Neural-network predictions for possibly hypothetical materials.

ML-r2SCAN run on WMo2Al (P42/mmc, no. 131), Al and W on each other's sites, charge: 0 finished: defect formation energy E_form of a closely spaced antisite pair = 1.1 eV
ML-r²SCAN+rVV10 with HSE06 band edges run on F-43m ZnS(111)B covered by C2/m CuAl(11-2), coincidence cell 2 (remark: this method failed a lab check) finished: Schottky barrier Φn = 1.5 eV
ML-r2SCAN run on Pd2CuAl (110) surface (Fm-3m, no. 225) finished: γ_surf = 1.5 J m⁻²
ML-r²SCAN+rVV10 with HSE06 band edges run on I4/mmm BaO2(001) covered by P63/mmc AuSn(10-10) (remark: this method failed a lab check) finished: Schottky barrier Φn = 1.9 eV